compound, symmetry, functional, E_surf [J/m²]
(10-11)-oriented hexagonal Na2MgSn surface, P63/mmc, ML-r2SCAN, 0.46
(010)-oriented monoclinic Ba7Zr3Zn14O28 surface, Cm, ML-r2SCAN+rVV10, 1.28